Output of a DFT surrogate for known or invented materials (not first-principles results):

Within ML-r2SCAN, a-Al₂O₃ with a Ta₃Hf overlayer (remark: a learned potential made the glass; this method failed a lab check) is found to have a gate electrode EWF of 3.74 eV.
crystalline Nb3HfN4 on amorphous ZrO2 was studied in ML-r2SCAN (remark: a learned potential made the glass; this method failed a lab check), where its gate electrode EWF equals 3.60 eV.
Within ML-r2SCAN, a-ZrO₂ with a crystalline MoPd overlayer, with 4.5 O/nm² at the interface (remark: a learned potential made the glass; this method failed a lab check) is found to have a gate electrode EWF of 4.74 eV.
Within ML-r2SCAN, a-Al₂O₃ with a LaSi overlayer, with 4.5 O/nm² at the interface (remark: a learned potential made the glass; this method failed a lab check) is found to have a gate electrode EWF of 3.33 eV.
crystalline ZrC on amorphous ZrO2 with 2 O/nm² between them was studied in ML-r2SCAN (remark: a learned potential made the glass; this method failed a lab check), where its gate electrode EWF equals 3.52 eV.
a-HfO₂ with a Bi₃Ba overlayer was studied in ML-r2SCAN (remark: a learned potential made the glass; this method failed a lab check), where its gate electrode EWF equals 3.52 eV.
IrSn on amorphous SiO2 was studied in ML-r2SCAN (remark: a learned potential made the glass; this method failed a lab check), where its gate electrode EWF equals 4.27 eV.
crystalline Pt3Al on amorphous ZrO2 was studied in ML-r2SCAN (remark: a learned potential made the glass; this method failed a lab check), where its gate electrode EWF equals 4.84 eV.
Within ML-r2SCAN, a-ZrO₂ with a HfRu overlayer, with 7 O/nm² at the interface (remark: a learned potential made the glass; this method failed a lab check) is found to have a gate electrode EWF of 3.86 eV.
Within ML-r2SCAN, a-ZrO₂ with a largely disordered HfNi overlayer, with 4.5 O/nm² at the interface (remark: a learned potential made the glass; this method failed a lab check) is found to have a gate electrode EWF of 3.59 eV.
Within ML-r2SCAN, a-HfSiO₄ with a crystalline Hf overlayer, with 4.5 O/nm² at the interface (remark: a learned potential made the glass; this method failed a lab check) is found to have a gate electrode EWF of 3.86 eV.
Within ML-r2SCAN, a-Al₂O₃ with a largely disordered SrTi overlayer (remark: a learned potential made the glass; this method failed a lab check) is found to have a gate electrode EWF of 3.16 eV.
Cd on amorphous ZrO2 with 4.5 O/nm² between them was studied in ML-r2SCAN (remark: a learned potential made the glass; this method failed a lab check), where its gate electrode EWF equals 4.74 eV.
a-Al₂O₃ with a largely disordered RhZr overlayer was studied in ML-r2SCAN (remark: a learned potential made the glass; this method failed a lab check), where its gate electrode EWF equals 3.71 eV.
Within ML-r2SCAN, a-Al₂O₃ with a crystalline HfTaC₂ overlayer, with 4.5 O/nm² at the interface (remark: a learned potential made the glass; this method failed a lab check) is found to have a gate electrode EWF of 3.80 eV.
Within ML-r2SCAN, a-HfSiO₄ with a crystalline Ta overlayer (remark: a learned potential made the glass; this method failed a lab check) is found to have a gate electrode EWF of 4.08 eV.
Within ML-r2SCAN, crystalline Mo3ZrN4 on amorphous HfO2 with 2 O/nm² between them (remark: a learned potential made the glass; this method failed a lab check) is found to have a gate electrode EWF of 4.40 eV.
a-Al₂O₃ with an Y overlayer was studied in ML-r2SCAN (remark: a learned potential made the glass; this method failed a lab check), where its gate electrode EWF equals 3.43 eV.
a-HfO₂ with a Pt₃Ba overlayer was studied in ML-r2SCAN (remark: a learned potential made the glass; this method failed a lab check), where its gate electrode EWF equals 3.77 eV.
Within ML-r2SCAN, a-ZrO₂ with a crystalline Zr₃Pb overlayer (remark: a learned potential made the glass; this method failed a lab check) is found to have a gate electrode EWF of 3.60 eV.
crystalline ScZrN2 on amorphous HfO2 was studied in ML-r2SCAN (remark: a learned potential made the glass; this method failed a lab check), where its gate electrode EWF equals 3.45 eV.
a-HfO₂ with a NbSb overlayer was studied in ML-r2SCAN (remark: a learned potential made the glass; this method failed a lab check), where its gate electrode EWF equals 4.43 eV.
Within ML-r2SCAN, a-HfO₂ with a Sc₃Fe overlayer (remark: a learned potential made the glass; this method failed a lab check) is found to have a gate electrode EWF of 3.31 eV.
Within ML-r2SCAN, a-Al₂O₃ with a Mo₃V overlayer (remark: a learned potential made the glass; this method failed a lab check) is found to have a gate electrode EWF of 3.96 eV.
Within ML-r2SCAN, a-SiO₂ with a BaAl₃ overlayer (remark: a learned potential made the glass; this method failed a lab check) is found to have a gate electrode EWF of 2.98 eV.
Within ML-r2SCAN, a-ZrO₂ with a largely disordered HfOs overlayer (remark: a learned potential made the glass; this method failed a lab check) is found to have a gate electrode EWF of 3.71 eV.
a-HfSiO₄ with a crystalline Ta₃NbN₄ overlayer was studied in ML-r2SCAN (remark: a learned potential made the glass; this method failed a lab check), where its gate electrode EWF equals 5.05 eV.
crystalline AgTi on amorphous Al2O3 was studied in ML-r2SCAN (remark: a learned potential made the glass; this method failed a lab check), where its gate electrode EWF equals 3.82 eV.
a-HfO₂ with a crystalline Zn₃MgC₄ overlayer, with 2 O/nm² at the interface was studied in ML-r2SCAN (remark: a learned potential made the glass; this method failed a lab check), where its gate electrode EWF equals 3.84 eV.
a-ZrO₂ with a crystalline Ca₃Au overlayer was studied in ML-r2SCAN (remark: a learned potential made the glass; this method failed a lab check), where its gate electrode EWF equals 3.51 eV.
crystalline Ti3CoC4 on amorphous HfO2 with 4.5 O/nm² between them was studied in ML-r2SCAN (remark: a learned potential made the glass; this method failed a lab check), where its gate electrode EWF equals 3.78 eV.
Within ML-r2SCAN, a-Al₂O₃ with a LaSi overlayer (remark: a learned potential made the glass; this method failed a lab check) is found to have a gate electrode EWF of 3.37 eV.